We used a machine-learned model to estimate what the named method would give for every value below; these are not calculations or measurements. Some random noise has been added.

The surrogate r2SCAN value of the relaxed adhesion energy (work per area to split the interface, minimized over which surface keeps the impurity) for the Rh(111)-on-rutile-type TiO2(101) interface carrying 3.0 atoms of Mg per square nanometre (remark: not checked against measurements) is 1.0 J/m².
Surrogate r2SCAN | the Re(0001)/wurtzite-type AlN(11-20) stack with S at 0.62 monolayer coverage between the layers (remark: not checked against measurements) | interfacial work of separation (both surfaces relaxed, impurity retained by the one that binds it more strongly) | 0.2 J/m2
Using surrogate r2SCAN+rVV10, we find that the interfacial work of separation for a film of Ir(001) on lithium metasilicate-type Li2SiO3(100) with 6.0e14 atoms/cm² of N at the interface (remark: this method failed a lab check: a work of adhesion's change between two substrates) is 0.6 J/m2.
Surrogate r2SCAN relaxed adhesion energy (work per area to split the interface, minimized over which surface keeps the impurity) for Pd(001) bonded to CaO(001) (rock salt structure) with B at 0.38 monolayer coverage in between (remark: not checked against measurements): 1.48 J/m².
Applied to Rh(001) deposited over S at 10.4 atoms per nm² on monazite-type LaPO4(010) (remark: not checked against measurements), surrogate r2SCAN gives the interfacial work of separation as about 0.14 J/m².
According to surrogate r2SCAN+rVV10, the relaxed work of separation (impurity left on the energetically preferred surface) for the Sn(100)/HfN(001) (rock salt structure) junction incorporating 6.2 atoms/nm² of Cl (remark: this method has passed no lab check, and failed one on pairs that react) equals about 0.38 J/m².
For the relaxed work of adhesion of the CoAl(110)/MoB2(01-12) (rhombohedral MoB2 structure) junction incorporating Cl at an areal density of 7.7 nm^-2 (remark: not checked against measurements), surrogate r2SCAN yields 0.4 J/m².
We report the surrogate r2SCAN interfacial work of separation for In(101) on δ-MoN-type MoN(0001) with C at 0.62 monolayer coverage where the two meet (remark: not checked against measurements) as about 1.0 J/m2.
